YScZn (space group Pnma) was studied in ML-r2SCAN, where its reflectance at 633 nm equals 54 %.